Estimates, from a fitted model

# ML-estimated volume per atom [Å^3]; ML-estimated formation enthalpy [eV/at.]; ML-estimated thermal conductivity κ [W/(m K)]; ML-estimated melting point [kelvin]; ML-estimated highest phonon frequency [cm⁻¹]
F14 K3 N3 O3 Tl2 | 15.47 -1.5 0.63 440 1332
Bi2 N4 O19 W2 | 13.51 -0.9 1.03 680 1604
Co1 F7 Li2 Ni1 | 10.63 -2.6 2.71 1000 623
RbHo(WO4)2 [C2/c] | 13.40 -2.7 2.69 1600 929
B2 C3 Ni2 Tb3 | 13.31 -0.57 18.3 1900 1133
Sb1 Sr1 | 36.1 -1.1 1.82 1500 170
Cl1 Hg1 Nb2 O5 | 14.99 -2.3 1.58 1300 898
Bi2 K2 S5 Zn1 | 26.6 -0.8 0.63 1000 332
Cu1 H4 O9 S2 | 10.09 -1.3 2.45 620 3210
Ba3 O11 Yb2 Zn5 | 14.25 -2.6 2.76 2000 651
VSH7F2NO5 | 9.37 -1.3 1.16 480 3166
Cr4 Ge5 Ti2 | 14.23 -0.35 2.62 1500 323
Br4 Na1 O2 Re1 | 27.1 -1.1 1.00 470 811
P2 Ru1 S7 | 22.8 -0.35 3.97 760 618
B2 Ba1 F13 V1 | 13.99 -3.2 1.37 520 1109
Br4 Na1 O12 Yb1 | 15.31 -0.65 1.49 650 943
Cs1 Fe1 Ga1 H6 | 12.97 -0.14 1.37 680 2008
Bi2Au4.75Ir0.25F21 | 15.82 -1.5 0.94 550 625
Ce0.95La0.05P2 | 21.6 -1.2 2.43 1800 382
NiLi5Ge4 | 15.20 -0.36 18.6 1000 423
Ca2 Nb1 Nd1 O6 | 13.54 -3.4 1.94 2400 754
Br4 C2 Cd1 N4 | 22.7 0.14 1.42 440 2001
RbYS2O6 | 16.23 -2.3 1.76 1000 1094
Eu3K3Nd2S18W3 | 24.3 -1.5 1.00 1300 449
Ba1 Cs1 P1 | 38.4 -0.9 0.76 1100 225
F3 Mn3 N1 | 12.49 -2.0 3.33 1400 585
N1 O13 Rb3 Rh6 | 13.79 -1.2 2.71 1300 917
H5C14SCl5O3 | 14.00 -0.10 2.37 470 3113
Ag4 Ga8 Yb1 | 17.67 -0.21 21.8 820 231
Ba4 F16 Fe2 Na6 S1 | 15.71 -3.2 1.22 1100 498
Ba1 Ca1 Sn1 | 37.8 -0.74 1.06 1500 168
Cl1 H7 O10 S1 | 10.36 -0.8 1.23 320 3428